Neural-network predictions for materials that may not exist (not calculations):

ML-DFT-r2SCAN gives a film of crystalline Nb3TaN4 on amorphous HfO2 (remark: a learned potential made the glass; this method failed a lab check) an effective work function of 4.0 eV.
ML-DFT-r2SCAN gives a film of largely disordered NiZr on amorphous HfSiO4, with 2 interfacial O atoms per nm² (remark: a learned potential made the glass; this method failed a lab check) an effective work function of 4.0 eV.
ML-DFT-r2SCAN predicts that a film of CrTa on amorphous HfO2 (remark: a learned potential made the glass; this method failed a lab check) has an effective work function of 3.8 eV.
ML-DFT-r2SCAN gives crystalline Ir3Ga on amorphous ZrO2 with 7 O/nm² between them (remark: a learned potential made the glass; this method failed a lab check) an effective work function of 5.5 eV.